Estimated by a model fitted to DFT

Pt(111) [Fm-3m]/Ni3Si(110) [Pm-3m] interface by ML-r²SCAN+rVV10 => separation work 4.54 J/m^2
Im-3m Nb(110) on P4/mmm CoPt(001) by ML-r²SCAN+rVV10 => separation work 5.41 J/m^2
BaZnOS(110) [Cmcm]/NaLuS2(0001) [R-3m] interface by ML-r²SCAN+rVV10 => separation work 1.11 J/m^2
P63/mmc AuSn(10-11) on Fm-3m KBr(100) by ML-r²SCAN+rVV10 (remark: this method failed a lab check: work of separation) => separation work 0.4 J/m^2